Surrogate-model predictions for possibly hypothetical materials (not simulated directly):

Compound; Space group; Case; Theory; Remark; Result
β-Ga1.5In0.5O3/β-Ga0.5Al1.5O3 on β-Al0.5Ga1.5O3(010); -; -; an ML model of a dielectric-dependent hybrid with spin–orbit coupling; this method failed a lab check; conduction-band offset (β-Al1.5Ga0.5O3 minus β-In0.5Ga1.5O3) 2.1 eV
Y5Ge3/SiGe(001); -; -; ML-DFT-r2SCAN; -; interface energy E_int 0.2 J/m2
RbThReN4; P21/m; (110) surface; an ML model of the study of adsorption in HSE06+D4 (starting from r²SCAN's structures); -; ΔE_H* (HSE06+D4) 0.1 eV
AgCr4FeS8; P-1; T = 300 K; ML-DFT-r2SCAN; -; κL (isotopically pure) 4 W/m·K
β-Al0.25In0.25Ga1.5O3/β-AlScO3 on β-Al0.25Ga1.75O3(001); -; -; an ML model of a dielectric-dependent hybrid with spin–orbit coupling; this method failed a lab check; conduction-band offset (β-AlScO3 minus β-Al0.25In0.25Ga1.5O3) 1.7 eV
Mg2S4Si; Cm; -; ML-DFT-r2SCAN; -; r2SCAN electronic dielectric constant 4.6
a-Si0.83Ta0.17O1.37N0.48; -; -; an ML model of a learned potential; -; density 3.4 g cm⁻³
Al4C4Ge; P63mc; aluminum vacancy migration, ion charge: 3, path: the easiest; ML-HSE06 on a learned potential's paths; -; migration barrier Em 1.3 eV
Ga2HfO12Sr4Ti; Amm2; diffusion of interstitial oxygen, path: the easiest; ML-r²SCAN on a learned potential's paths; -; migration barrier Em 1.0 eV
(101)-oriented Cl2F7Rb surface; P-1; -; ML-DFT-r2SCAN; -; specific surface energy 0.1 J/m2
a-O80Si17B3 (ρ = 1.979 g/cm³); -; -; ML-r²SCAN+rVV10; a learned potential made the glass; formation energy E_f -2.2 eV per atom
Mg2ZnSn; P4/mmm; -; ML-DFT-r2SCAN; -; G 16 GPa
S4SnSr2; P2/m; -; ML-r²SCAN+rVV10; -; bulk modulus B0 50 GPa
a-Te79W21; -; -; ML-r²SCAN with HSE06's shift; "a learned potential made the glass; this method failed a lab check"; predicted optical gap E_opt from Tauc extrapolation 1.0 eV
(100)-oriented Li2S4SiSn surface; Cm; -; ML-DFT-r2SCAN; -; specific surface energy 0.3 J/m2
(112)-oriented MgSrTe2 surface; P-4m2; -; an ML model of the study of adsorption in HSE06 (starting from r²SCAN's structures); -; CO adsorption energy (HSE06) -0.4 eV
sillenite-type Bi12O20Ti; -; -; ML-r²SCAN, quasi-harmonic to first order; -; mean linear thermal expansion coefficient at room temperature from r2SCAN 17 ×10⁻⁶ K⁻¹
Ba8GeMo7O32; P-4; -; ML-r²SCAN+U; -; G 24 GPa
a-Se49Si35As16; -; -; ML-DFT-r2SCAN; a learned potential made the glass; static dielectric constant 7.4
YAs/AlGaN2(10-10); -; -; ML-r²SCAN with HSE06 band edges; this method failed a lab check; electron barrier height 1.9 eV
Pmn21 Cu3AsS4(010) on R-3m CdCN2(01-12), fit 2; -; -; ML-r²SCAN+rVV10 with HSE06 band edges; -; valence-band offset (Cu3AsS4 minus CdCN2) 0.7 eV
Al0.4375Ga0.5625P0.6875Sb0.3125/Al0.125In0.875P on GaAs(001); -; -; ML-HSE06 with spin–orbit coupling; this method failed a lab check; valence-band offset (Al0.4375Ga0.5625P0.6875Sb0.3125 minus In0.875Al0.125P) 0.4 eV
PtRhSe4; P2/m; -; ML-r²SCAN+rVV10; -; ωp 3.9 eV
a-Se66In19Ge15; -; -; ML-r²SCAN with HSE06's shift; "a learned potential made the glass; this method failed a lab check"; predicted optical gap E_opt from Tauc extrapolation 1.5 eV